Y2RhZn2 (Imma) | ML-r²SCAN | rigidity modulus: 30.6 GPa
Ag3MgTe4 (#215) | ML-r²SCAN | rigidity modulus: 5.2 GPa